However they are worded, all statements below give machine-learned estimates of the named method's results, not calculations or measurements. Some random noise has been added.

In estimated DFT-HSE06, the binding energy (positive if they attract) (between neutral defects) associated with the Ag_i–Br_C complex in 3C-SiC is 1.0 eV.
Note on interstitial Ti next to interstitial Ti in HfO2 (Pca21): association energy for neutral pair from neutral constituents (energy cost of separating the pair) with estimated DFT-HSE06 is 0.4 eV.
The table lists the estimated DFT-HSE06 binding energy (positive if they attract) (between neutral defects) for the (v_In + Au_Ga) complex in CuAu-I ordered As2GaIn (P-4m2, #115, modeled as an ordered alloy) as 0.3 eV.
Turning to a Li interstitial defect next to a Na interstitial defect in α-quartz GeO2 (P3121), the estimated DFT-HSE06 binding energy (positive if they attract) (between neutral defects) amounts to 1.4 eV.
